Estimates, from a fitted model

ML-estimated refraction index:
N2F12CuBr4O2: 1.6
Cs4EuBr6: 1.6
Be3Tl5Cd2Sb5: 4.1
monoclinic Sb2TiO7 (C2/m, No. 12): 2.1
Sc3V2N5Se2: 3.3
Pr2S2O: 2.5
Fe3Ag7Te4O20: 2.2
BeGaTeO4(OH): 1.9